Formula & Functional & Remark & Ideal work of separation (W$_{sep}$) [J/m2] \\
\hline
NiAl (110) on top of CaMoO$_{4}$ (001) & ML-r2SCAN+rVV10 & this method failed a lab check & 0.63 \\
Pb (111) on top of Ti-terminated TiB$_{2}$ (0001) & ML-r2SCAN+rVV10 & this method failed a lab check & 2.86 \\
CuZn (110) on top of rutile-type SiO$_{2}$ (100) & ML-r2SCAN+rVV10 & this method failed a lab check & 0.30 \\
Ag (111) on top of BaF$_{2}$ (111) & ML-r2SCAN+rVV10 & this method failed a lab check & 0.42 \\
Pd(111) on NbB(010) (CrB structure) & ML-r2SCAN+rVV10 & this method failed a lab check & 4.88 \\
Sb(0001) on PbF2(110) (fluorite structure) & ML-r2SCAN+rVV10 & this method failed a lab check & 0.22 \\
Co (0001) on top of Li$_{2}$O (111) & ML-r2SCAN+rVV10 & this method failed a lab check & 0.66 \\
Cr (110) on top of Pb-terminated PbTiO$_{3}$ (100) & ML-r2SCAN+rVV10 & this method failed a lab check & 1.25 \\
Re (0001) on top of PbF$_{2}$ (110) & ML-r2SCAN+rVV10 & this method failed a lab check & 0.77 \\
Co (0001) on top of N-terminated Ta$_{2}$N (11$\bar{2}$1) & ML-r2SCAN+rVV10 & this method failed a lab check & 3.01 \\
Pt (111) on top of IrSi (010) & ML-r2SCAN+rVV10 & this method failed a lab check & 4.17 \\
TiN (001) on top of Sn-terminated CaSnO$_{3}$ (010) & ML-r2SCAN+rVV10 & this method failed a lab check & 2.46 \\